Calculated results with some random noise added

{"compound": "3C-SiC", "system": "B at a site normally held by C next to Al at a site normally held by Si", "method": "approximate HSE06", "transition level above valence band (-1/-2) [eV]": 1.59}
{"compound": "wurtzite GaN", "system": "Al on Ga's site next to Li on Ga's site", "method": "approximate HSE06", "binding energy of the 0 complex [eV]": 0.27}
{"compound": "polar orthorhombic HfO2", "system": "Zr on Hf's site next to a vacancy of Hf", "method": "approximate HSE06", "remark": "Zr_Hf–v_Hf can rearrange into a lower defect; v_Hf can rearrange into a lower defect", "binding energy (positive if they attract) (Zr_Hf(0) + v_Hf(-2) → Zr_Hf–v_Hf(-2)) [eV]": 0.08}
{"compound": "β-Ga2O3", "system": "B on the Ga site paired with a Ga vacancy, q = -3", "method": "approximate r2SCAN", "rate-limiting migration barrier (along [0 1 0]) [eV]": 2.16}
{"compound": "diamond", "system": "Ge_C–V_C complex in charge state -2", "method": "approximate r2SCAN", "migration barrier (in all three dimensions) [eV]": 7.97}
{"compound": "α-SnO", "system": "In on Sn's site next to Na on Sn's site", "method": "approximate HSE06", "binding energy, neutral complex from neutral partners [eV]": 0.35}
{"compound": "diamond cubic Si", "space_group": "Fd-3m", "system": "single Au atom replacing Si paired with one Li atom in an interstitial position at nearest-neighbour distance", "method": "approximate HSE06", "pair binding energy for a Fermi level at the valence band's top [eV]": 0.05}
{"compound": "Al2O3", "space_group": "C2/m", "system": "K interstitial in the +1 charge state, θ-phase", "method": "approximate r2SCAN", "migration barrier (along [0 1 0]) [eV]": 0.83}
{"compound": "rhombohedral LaAlO3", "system": "nearest-neighbor pair of Sr replacing a La atom and F on the O site", "method": "approximate HSE06", "transition level above valence band (+1/0) [eV]": -0.2}
{"compound": "wurtzite AlN", "space_group": "P63mc", "system": "complex of substitutional Mg on the Al site and a single C atom replacing N at nearest-neighbour separation", "method": "approximate HSE06", "remark": "C_N–Mg_Al(+4) can rearrange into a lower defect; C_N–Mg_Al(+4) may not be converged; C_N(+4) may not be converged", "binding energy of the pair in charge state +4 [eV]": 3.07}
{"compound": "TaC", "space_group": "Fm-3m", "system": "Au_Ta + V_Ta complex, rock-salt", "method": "approximate r2SCAN", "diffusion barrier (in all three dimensions) [eV]": 4.28}
{"compound": "ZnTe", "system": "diffusing Cl interstitials in the -1 charge state, zinc-blende", "method": "approximate r2SCAN", "migration energy (in all three dimensions) [eV]": 1.19}